Estimates, from a fitted model

# ML-estimated enthalpy of formation ΔH_f [eV/atom]; ML-estimated maximum zone-centre phonon frequency [cm⁻¹]
Ca3Ir11, -0.27, 250
As4Ge7 (space group Cm, #8), -0.04, 260
Br6Cs2NaNd, -2.2, 190
Cd3F8, -2.1, 440
Ni2Ti, -0.37, 330
EuV5, 0.07, 290
Tb3ZrAs3O14, -2.8, 890
Hg2NF, -0.33, 600
dipotassium diselenide (space group I4/mcm, #140), -1.1, 250
In5P3Sb2, -0.25, 310
BrCl5 (space group C2/c, #15), -0.14, 480
BaF3H4N, -1.9, 2500
Ba2F8Sn, -3.6, 570
Mg3H6C5O12, -1.6, 3000
rubidium dibromoiodide, -1.1, 190
antimony oxybromide, -1.1, 550
CsSe, -1.1, 210
B2Co6GeSm, -0.37, 590
Cu2GdN4P, -0.60, 1000
Y2In3, -0.62, 170
Cd2Na3 (space group R-3m, #166), -0.07, 180
As4Cl11N3, -0.44, 1000
CoRh3, 0.01, 240
Ni2As, -0.29, 280
Cl6OsRb2, -1.5, 350
potassium tetrachloroborate, -1.6, 730
C2CdO6Sr, -2.0, 1400
rubidium tetrachloroplatinate, -1.6, 330
RbBa4B3O9 (space group Ama2), -3.0, 1200
LaH1.84F0.06 (space group Fm-3m, #225), -0.78, 1000
I2O9Sb4, -1.3, 780
F13Hf2Li5, -3.7, 590